Machine-learning estimates, not calculations

According to surrogate HSE06, one Li atom in an interstitial position adjacent to a vacancy on the Hf sublattice in polar orthorhombic HfO2 (remark: shallow levels aren't counted) has a thermodynamic -1/-3 level above the valence band of 1.71 eV.
According to surrogate HSE06, Sn on Si's site next to a vacancy of C in 4H-SiC (remark: shallow levels aren't counted) has a transition level above valence band (+2/+1) of 1.46 eV.
At the surrogate HSE06 level, a single Li interstitial and Te substituting for O side by side in monoclinic ZrO2 (P21/c) (remark: shallow levels aren't counted) shows a transition level above valence band (+3/+1) of 1.77 eV.
According to estimated HSE06, one Se atom in place of a host O atom and the Ba_Ga substitutional defect side by side in β-Ga2O3 (remark: shallow levels aren't counted) has a +3/+1 thermodynamic level (from VBM) of 1.49 eV.
At the ML-HSE06 level, Y on Al's site next to interstitial vanadium (V, which isn't a vacancy) in wurtzite AlN (P63mc) (remark: shallow levels aren't counted) shows an E(0/-1) - E_VBM of 5.19 eV.
According to ML-predicted HSE06, the nearest-neighbour configuration of Na at an interstitial site and Re substituting for Al in alpha-Al2O3 (R-3c) (remark: shallow levels aren't counted) has a transition level for +3/+2 relative to the VBM of 2.52 eV.
According to surrogate HSE06, a complex of gold replacing a silicon atom and palladium at a silicon site in Si-I (remark: shallow levels aren't counted) has a thermodynamic charge transition level (+1/0) from the valence band of 0.33 eV.